Machine-learning estimates for real and hypothetical materials (not first-principles results).

ML-r2SCAN+rVV10 run on S0.37Ge0.36Se0.27 glass (remark: a learned potential made the glass) finished: volumetric mass density = 3.49 g/cm3
ML-r2SCAN+rVV10 run on Sn0.54Mg0.29Zn0.17O1.54 glass (remark: a learned potential made the glass) finished: volumetric mass density = 5.72 g/cm3
ML-r2SCAN+rVV10 run on amorphous Nb52La30Si9Ti9 oxide (remark: a learned potential made the glass) finished: volumetric mass density = 4.94 g/cm3
ML-r2SCAN+rVV10 run on Ta0.64W0.36O2.68 glass (remark: a learned potential made the glass) finished: volumetric mass density = 6.54 g/cm3
ML-r2SCAN+rVV10 run on Si0.72Na0.28O1.58 glass (remark: a learned potential made the glass) finished: volumetric mass density = 2.30 g/cm3
ML-r2SCAN+rVV10 run on Al0.6Hf0.22Ge0.18O1.7 glass (remark: a learned potential made the glass) finished: volumetric mass density = 5.12 g/cm3
ML-r2SCAN+rVV10 run on amorphous Zn42Hf25In18W15 oxide (remark: a learned potential made the glass) finished: volumetric mass density = 7.19 g/cm3
ML-r2SCAN+rVV10 run on amorphous Mg10Si32Hf58 (remark: a learned potential made the glass) finished: volumetric mass density = 10.38 g/cm3
ML-r2SCAN+rVV10 run on silicon germanium oxynitride glass (Si0.62Ge0.38O1.24N0.507) (remark: a learned potential made the glass) finished: volumetric mass density = 3.18 g/cm3
ML-r2SCAN+rVV10 run on zirconium yttrium oxynitride glass (Zr0.57Y0.43O0.856N0.62) (remark: a learned potential made the glass) finished: volumetric mass density = 5.32 g/cm3
ML-r2SCAN+rVV10 run on amorphous Hf57Ti40Ta3 oxide (remark: a learned potential made the glass) finished: volumetric mass density = 7.37 g/cm3
ML-r2SCAN+rVV10 run on B0.82Si0.15Al0.03Ox glass (remark: a learned potential made the glass) finished: volumetric mass density = 2.05 g/cm3
ML-r2SCAN+rVV10 run on Si0.75Ge0.17Al0.08O1.96 glass (remark: a learned potential made the glass) finished: volumetric mass density = 2.50 g/cm3
ML-r2SCAN+rVV10 run on In0.6Sn0.3Al0.1O1.65 glass (remark: a learned potential made the glass) finished: volumetric mass density = 6.51 g/cm3
ML-r2SCAN+rVV10 run on In0.78Hf0.13Ti0.05Si0.04Ox glass (remark: a learned potential made the glass) finished: volumetric mass density = 6.97 g/cm3
ML-DFT-r2SCAN run on Fe0.57Co0.27B0.13Sn0.03 glass (remark: a learned potential made the glass) finished: volumetric mass density = 7.82 g/cm3
ML-r2SCAN+rVV10 run on amorphous Fe58Ta30La12 oxide (remark: a learned potential made the glass) finished: volumetric mass density = 6.51 g/cm3
ML-r2SCAN+rVV10 run on InGaSnOx glass (In:Ga:Sn = 53:29:18) (remark: a learned potential made the glass) finished: volumetric mass density = 6.43 g/cm3
ML-r2SCAN+rVV10 run on zirconium zinc oxynitride glass (Zr0.62Zn0.38O0.711N0.606) (remark: a learned potential made the glass) finished: volumetric mass density = 5.57 g/cm3
ML-r2SCAN+rVV10 run on Si0.84Ca0.12Hf0.04Ox glass (remark: a learned potential made the glass) finished: volumetric mass density = 2.59 g/cm3
ML-r2SCAN+rVV10 run on Mg0.38Ti0.32Hf0.3O1.62 glass (remark: a learned potential made the glass) finished: volumetric mass density = 5.70 g/cm3
ML-DFT-r2SCAN run on Fe0.79B0.13Ti0.08 glass (remark: a learned potential made the glass) finished: volumetric mass density = 7.18 g/cm3
ML-r2SCAN+rVV10 run on amorphous Hf59Sc41 oxynitride with 16% N (remark: a learned potential made the glass) finished: volumetric mass density = 7.56 g/cm3
ML-r2SCAN+rVV10 run on In0.63Ge0.3Si0.07 glass (remark: a learned potential made the glass) finished: volumetric mass density = 6.32 g/cm3